Estimates for ideal, clean interfaces

Crystal & Functional & Remark & Result \\
\hline
P-421c Pd4Se(001) on R-3c LaAlO3(01-12) & surrogate r²SCAN+rVV10 & this method failed a lab check: work of separation & separation work 1.8 J/m2 \\
RuAl$_{2}$(111) (Fddd) deposited on CdO(100) (Fm$\bar{3}$m) & surrogate r²SCAN+rVV10 & - & separation work 2.3 J/m2 \\
HfO$_{2}$(010) (Pbca) deposited on Sc$_{4}$C$_{3}$(100) (I$\bar{4}$3d) & surrogate r²SCAN+rVV10 & - & separation work 2.7 J/m2 \\
RuAl(110)/Sr-terminated orthorhombic perovskite-structured SrHfO$_{3}$(010) interface & surrogate r²SCAN+rVV10 & this method failed a lab check: a work of adhesion's change between two substrates & ideal work of separation (W$_{sep}$) 1 J/m2 \\
Cu(001)/aluminium diboride-structured YB$_{2}$(10$\bar{1}$1) interface & surrogate r²SCAN+rVV10 & this method has passed no lab check, and failed one on pairs that react & ideal work of separation (W$_{sep}$) 2.9 J/m2 \\
BaMoO$_{3}$(100) (Pm$\bar{3}$m) deposited on CuAl(10$\bar{1}$) (C2/m) & surrogate r²SCAN+rVV10 & - & separation work 2 J/m2 \\
Al(110) (Fm$\bar{3}$m) deposited on CsAgO(110) (I4/m) & surrogate r²SCAN+rVV10 & this method failed a lab check: work of separation & separation work 0.8 J/m2 \\
Nb$_{2}$B$_{3}$(010) (Cmcm) deposited on CdBr$_{2}$(0001) (P6$_{3}$mc) [4H polytype] & surrogate r²SCAN+rVV10 & this method failed a lab check: work of separation & separation work 0.8 J/m2 \\
Fd-3m SrPd2(111) on Pm-3n Cr3Si(111) & surrogate r²SCAN+rVV10 & - & separation work 2.6 J/m2 \\
Co$_{2}$AlSi$_{2}$(01$\bar{1}$1) (P$\bar{3}$m1) deposited on ZnGeAs$_{2}$(110) (I$\bar{4}$2d) & surrogate r²SCAN+rVV10 & this method failed a lab check: work of separation & separation work 1.6 J/m2 \\
Bi$_{2}$O$_{2}$Se(103) (I4/mmm) deposited on Cu$_{3}$TaTe$_{4}$(110) (P$\bar{4}$3m) & surrogate r²SCAN+rVV10 & - & separation work 0.6 J/m2 \\
Ta$_{2}$N(11$\bar{2}$$\bar{1}$) (P$\bar{3}$1m) deposited on BeO(10$\bar{1}$0) (P6$_{3}$mc) & surrogate r²SCAN+rVV10 & this method failed a lab check: work of separation & separation work 1.6 J/m2 \\
Fe$_{3}$Al$_{2}$Si$_{4}$(010) (Cmcm) deposited on CaSO$_{4}$(001) (Cmcm) & surrogate r²SCAN+rVV10 & this method failed a lab check: work of separation & separation work 0.6 J/m2 \\
MnS(100) (Fm$\bar{3}$m) deposited on MgSiN$_{2}$(100) (Pna2$_{1}$) & surrogate r²SCAN+rVV10 & - & separation work 1.2 J/m2 \\
P63/mmc Ru(10-10) on Fm-3m HfC(100) & surrogate r²SCAN+rVV10 & - & separation work 3.6 J/m2 \\
Ru$_{7}$B$_{3}$(10$\bar{1}$0) (P6$_{3}$mc) deposited on HoTl(100) (Pm$\bar{3}$m) & surrogate r²SCAN+rVV10 & - & separation work 4.4 J/m2 \\